Rough figures, taken from calculations and perturbed at random

| formula | system | functional | remark | result |
|---|---|---|---|---|
| monoclinic HfO2 | nearest-neighbour pair of the In_Hf substitutional defect and the N_O substitutional defect | approximate HSE06 | - | position of the +4/+3 level above the VBM 1.07 eV |
| alpha-Al2O3 | C on O's site next to interstitial Cu | approximate HSE06 | the host may rearrange around C_O–Cu_i(+3); a level of C_O–Cu_i may be missing | transition level above valence band (+3/+1) 2.19 eV |